Estimates, from a fitted model

Table. ML-estimated highest zone-centre phonon frequency [cm⁻¹].
K3Co8Rh3N8 (potassium cobalt rhodium nitride): 726
ClK3O: 286
PtFeO2: 686
YAsS4 (I4_1/acd, tetragonal): 449
Ba2SrWO6: 820
Lu2Si2Sr2O9: 989
Tl4Te5O17: 756
K3YO3 (potassium yttrium oxide): 481